Approximate values from a learned model for materials that may not exist.

ML-r2SCAN+rVV10 shifted to the HSE06 gap run on Pb6CuTi5O17 in P4mm, #99 finished: ideal solar conversion efficiency of a 0.5 micron thick PV cell without phonon-assisted absorption = 0.9 %
ML-r2SCAN+rVV10 run on Ba8Se3SCl8 in R-3m, #166 finished: splitting between the lowest and second-lowest conduction bands = 0.11 eV